We used a machine-learned model to estimate what the named method would give for every value below; these are not calculations or measurements. Some random noise has been added.

The entry for the Sb(0001)/La2O3(0001) (A-type sesquioxide structure) boundary decorated with carbon at 5.8 atoms per nm² (remark: this method failed a lab check: a work of adhesion's change between two substrates) records the surrogate r²SCAN+rVV10 relaxed work of adhesion as 0.35 J m-2.
Checked the surrogate DFT (r2SCAN) relaxed work of separation (impurity left on the energetically preferred surface) for the Rh(111)-on-LiNbO3(11-20) (lithium niobate structure) interface carrying chlorine at 3/4 monolayer coverage (remark: not checked against measurements) and got 0.17 J m-2.
Based on surrogate DFT (r2SCAN), the relaxed film-substrate work of separation for Al3Sc(111) on WSi2(001) (molybdenum disilicide structure) with 1/3 ML of fluorine between them (remark: not checked against measurements) is estimated at 0.60 J m-2.
For the pairing energy for neutral defects (energy cost of separating the pair) of the Ag<sub>i</sub>–Hf<sub>Be</sub> pair in wurtzite BeO (P6<sub>3</sub>mc), surrogate hybrid DFT (HSE06) yields about 0.29 eV.
What does surrogate hybrid DFT (HSE06) give for the E_bind (neutral defects, energy released on pairing) of P on Ge's site next to interstitial B in zinc-blende SiGe (F-43m, an ordered alloy)? 1.6 eV.
Surrogate hybrid DFT (HSE06) pairing energy (positive means attraction) for neutral pair from neutral constituents for a Fe-for-Be substitution neighboring Cl at an interstitial site in wurtzite BeO (P63mc): 6.1 eV.
Q: What is the surrogate DFT (r2SCAN) interfacial dopant segregation energy for the Y/Si(110) heterointerface hosting a substitutional tellurium atom (remark: an idealized interface)? A: -2.1 eV.
Checked the surrogate r²SCAN+rVV10 film-substrate work of separation (including relaxation, with the impurity remaining on the surface where it is more stable) for Ag(111) bonded to TiSi2(001) (C49 structure) with 9.8 boron atoms per square nanometre in between (remark: this method has passed no lab check, and failed one on pairs that react) and got 1.9 J m-2.
